Approximate values from a learned model for materials that may not exist (not calculations).

ML-r2SCAN with HSE06's shift run on glassy WTaBaOx (W:Ta:Ba = 39:34:27) (remark: a learned potential made the glass; this method failed a lab check) finished: predicted Tauc-plot optical bandgap = 4.5 eV